Estimated by a model fitted to DFT

According to surrogate HSE06, Y on the Al sublattice immediately neighbouring a single Nb atom replacing Al in α-Al2O3 (remark: shallow levels aren't counted) has a transition level above valence band (+2/+1) of 3.78 eV.

According to estimated HSE06, Zr on Hf's site next to interstitial F in polar orthorhombic HfO2 (remark: shallow levels aren't counted) has a 0/-1 level relative to the VBM of 1.2 eV.

At the ML-predicted HSE06 level, the Ca_Ga-Sc_Ga complex in wurtzite GaN (remark: shallow levels aren't counted) shows a thermodynamic 0/-1 level above the valence band of 0.52 eV.

According to ML-predicted HSE, vanadium on the Si site next to Ca on the Si site in 4H-CSi (remark: shallow levels aren't counted) has a transition level above valence band (+1/0) of 0.58 eV.

According to ML-predicted HSE06, one W atom in place of a host Al atom adjacent to a vacancy left by a missing Al atom in wurtzite AlN (remark: shallow levels aren't counted) has a (+3/+2) level measured from the valence band maximum of 0.16 eV.